# Estimates from a network trained on simulations

crystal  space group  functional  plasma energy [eV]
Ba2Au3Mg  Pmm2  ML-r2SCAN  4.03
Si13Ni15Ir  P3_121  ML-r2SCAN  2.64
TiTaPt2  Cmmm  ML-r2SCAN  5.67
Zr2AlN  P4_2/mnm  ML-r2SCAN  3.40